Surrogate-model predictions

Crystal & Method & Work of separation [J/m²] \\
\hline
WSi2 (110) on top of Hf5Al3N (10-11) & estimated r2SCAN+rVV10 & 3.3 \\
Be (0001) on top of Mg (10-11) & estimated r2SCAN+rVV10 & 1.97 \\